Compound & Symmetry & Method & Refractive index for 589 nm light polarised parallel to the c-axis \\
\hline
Li$_3$Ag$_3$Pt$_2$I$_8$ & P-3m1 & ML-r²SCAN+rVV10 shifted to the HSE06 gap & 2.61 \\
CsNa4KSb2 & P-6m2 & ML-r²SCAN+rVV10 shifted to the HSE06 gap & 3.36 \\
Li$_{12}$AgTi$_5$Si$_6$O$_{29}$ & Cmm2 & ML-r²SCAN shifted to the HSE06 gap & 1.88 \\
AgLa$_5$S$_8$ & I-4 & ML-r²SCAN shifted to the HSE06 gap & 2.84 \\
Be$_{10}$Mo$_3$W$_6$O$_{30}$ & Cmc2$_1$ & ML-r²SCAN shifted to the HSE06 gap & 2.35 \\
Cu2Ge7PdF22 & P212121 & ML-r²SCAN shifted to the HSE06 gap & 1.65 \\
KCdScCl6 & P-31c & ML-r²SCAN+rVV10 shifted to the HSE06 gap & 1.72 \\
Ba2HgZrS5 & Cmc21 & ML-r²SCAN+rVV10 shifted to the HSE06 gap & 2.77 \\
C2H2CdClN3S & Pbcn & ML-r²SCAN+rVV10 shifted to the HSE06 gap & 1.90 \\
Al$_4$O$_4$ICl$_3$ & P4mm & ML-r²SCAN shifted to the HSE06 gap+SOC & 1.80 \\
Li2SnTiO4 & P32 & ML-r²SCAN+U shifted to the HSE06 gap & 2.10 \\
wesselsite (SrCuSi$_4$O$_{10}$) & - & ML-r²SCAN shifted to the HSE06 gap & 1.58 \\
BaNd2MgSe5 & I4/mcm & ML-r²SCAN shifted to the HSE06 gap & 2.82 \\
NiCoPaO4 & Imma, No. 74 & ML-r²SCAN+U shifted to the HSE06 gap & 2.25 \\
AgSr$_2$SnBr$_6$ & P-3m1 & ML-r²SCAN+rVV10 shifted to the HSE06 gap & 2.04 \\
Ac$_3$NbO$_7$ & C222$_1$ & ML-r²SCAN shifted to the HSE06 gap & 2.10 \\